Surrogate-model predictions

According to ML-predicted r2SCAN+rVV10, ZrSe2(0001) [P-3m1] deposited on RbLaSe2(0001) [R-3m] has a work of separation W_sep of 0.3 J/m2.

At the ML-predicted r2SCAN+rVV10 level, Ti3O(10-10) [P-31c] deposited on Li(100) [Im-3m] shows a work of separation W_sep of 1.9 J/m2.

According to ML-predicted r2SCAN+rVV10, CoAl(110)/SrVO3(110) (cubic perovskite structure) (remark: this method has passed no lab check, and failed one on pairs that react) has a work of separation W_sep of 1.4 J/m2.

According to ML-predicted r2SCAN+rVV10, ZrH2(101) [I4/mmm] deposited on HgIn(01-12) [R-3m] has a work of separation W_sep of 1.6 J/m2.

At the ML-predicted r2SCAN+rVV10 level, CoPt(001) [P4/mmm] deposited on TaNi3(010) [Pmmn] shows a work of separation W_sep of 4.6 J/m2.

At the ML-predicted r2SCAN+rVV10 level, ZrGe2(010) [Cmcm] deposited on Cu2ZnSnS4(100) [I-4] (remark: this method failed a lab check: work of separation) shows a work of separation W_sep of 1.9 J/m2.

According to ML-predicted r2SCAN+rVV10, Rh(001) on KBr(001) (rock salt structure) (remark: this method failed a lab check: a work of adhesion's change between two substrates) has a work of separation W_sep of 0.6 J/m2.

At the ML-predicted r2SCAN+rVV10 level, Sb(01-15) [R-3m] deposited on Mo2N(001) [I4_1/amd] shows a work of separation W_sep of 1.9 J/m2.

At the ML-predicted r2SCAN+rVV10 level, Gd2BiO2(101) [I4/mmm] deposited on Ti2GaN(0001) [P6_3/mmc] shows a work of separation W_sep of 2.8 J/m2.

At the ML-predicted r2SCAN+rVV10 level, NbTe2(10-1) [C2/m] deposited on VRh3(100) [Pm-3m] shows a work of separation W_sep of 2.2 J/m2.

At the ML-predicted r2SCAN+rVV10 level, Pt(110) [Fm-3m] deposited on RbNdS2(10-11) [R-3m] (remark: this method failed a lab check: work of separation) shows a work of separation W_sep of 1.4 J/m2.

According to ML-predicted r2SCAN+rVV10, W(110) [Im-3m] deposited on InAs(100) [F-43m] (remark: this method failed a lab check: work of separation) has a work of separation W_sep of 2.8 J/m2.

At the ML-predicted r2SCAN+rVV10 level, MgO(100) [Fm-3m] deposited on RbHoSe2(0001) [R-3m] shows a work of separation W_sep of 0.2 J/m2.

At the ML-predicted r2SCAN+rVV10 level, BiTi8O7(010) [Cmmm] deposited on LiO(0001) [P6_3/mmc] (remark: this method failed a lab check: work of separation) shows a work of separation W_sep of 0.9 J/m2.

At the ML-predicted r2SCAN+rVV10 level, Zr5Si3(0001) [P6_3/mcm] deposited on Nb(111) [Im-3m] shows a work of separation W_sep of 4.5 J/m2.

According to ML-predicted r2SCAN+rVV10, YSi2(001) [I4_1/amd] deposited on MgB9N(0001) [R-3m] (remark: this method failed a lab check: work of separation) has a work of separation W_sep of 2.2 J/m2.

According to ML-predicted r2SCAN+rVV10, NdZn(110) [Pm-3m] deposited on PbI2(0001) [P6_3mc] [4H polytype] (remark: this method failed a lab check: work of separation) has a work of separation W_sep of 0.8 J/m2.

At the ML-predicted r2SCAN+rVV10 level, Ru5Si3(010) [Pbam] deposited on AlN(10-10) [P6_3mc] (remark: this method failed a lab check: work of separation) shows a work of separation W_sep of 2.4 J/m2.

According to ML-predicted r2SCAN+rVV10, P-3m1 Ta2C(01-11) on P6/mmm VB2(10-12) has a work of separation W_sep of 4.3 J/m2.

At the ML-predicted r2SCAN+rVV10 level, Fe(110) [Im-3m] deposited on La2BiO2(103) [I4/mmm] shows a work of separation W_sep of 1.9 J/m2.

According to ML-predicted r2SCAN+rVV10, Bi(01-12) [R-3m] deposited on Ga2AsP(100) [P-4m2] [zincblende (110)] (remark: this method failed a lab check: work of separation) has a work of separation W_sep of 0.7 J/m2.

At the ML-predicted r2SCAN+rVV10 level, MnIr(101) [P4/mmm] deposited on Th(100) [Fm-3m] shows a work of separation W_sep of 3.3 J/m2.

According to ML-predicted r2SCAN+rVV10, Pt2Si3(10-10) [P6_3/mmc] deposited on TiO2(112) [I4_1/amd] (remark: this method failed a lab check: work of separation) has a work of separation W_sep of 1.1 J/m2.

According to ML-predicted r2SCAN+rVV10, Al(001) on PdSi(011) (MnP structure) (remark: this method has passed no lab check, and failed one on pairs that react) has a work of separation W_sep of 2.3 J/m2.

At the ML-predicted r2SCAN+rVV10 level, Cu(111) [Fm-3m] deposited on Nb5Te4(110) [I4/m] shows a work of separation W_sep of 1.5 J/m2.

According to ML-predicted r2SCAN+rVV10, HfN(100) [Fm-3m] deposited on W(110) [Im-3m] has a work of separation W_sep of 3.7 J/m2.

At the ML-predicted r2SCAN+rVV10 level, ScB12(100) [Fm-3m] deposited on Gd2BiO2(001) [I4/mmm] shows a work of separation W_sep of 3.1 J/m2.

According to ML-predicted r2SCAN+rVV10, P4/mmm PdHg(101) on C2/m In2Ge2O7(111) (remark: this method failed a lab check: work of separation) has a work of separation W_sep of 1 J/m2.

At the ML-predicted r2SCAN+rVV10 level, FeSi(110) [P2_13] deposited on BaPbO3(121) [Imma] shows a work of separation W_sep of 3.5 J/m2.

According to ML-predicted r2SCAN+rVV10, TaTe4(100) [P4/mcc] deposited on KBr(100) [Fm-3m] (remark: this method failed a lab check: work of separation) has a work of separation W_sep of 0.2 J/m2.

According to ML-predicted r2SCAN+rVV10, HfW2(110) [Fd-3m] deposited on Sr2B2O5(001) [P2_1/c] (remark: this method failed a lab check: work of separation) has a work of separation W_sep of 1.8 J/m2.

At the ML-predicted r2SCAN+rVV10 level, NiTe2(0001) [P-3m1] deposited on AgAuF4(112) [I4/mcm] (remark: this method failed a lab check: work of separation) shows a work of separation W_sep of 0.4 J/m2.